Formula & Symmetry & Functional & Effective LO phonon energy ħω_LO [meV] \\
\hline
YLiSeO & I-42m & ML-r2SCAN & 46.7 \\
Mg3SbP & Ibca & ML-r2SCAN+rVV10 and r2SCAN & 35.0 \\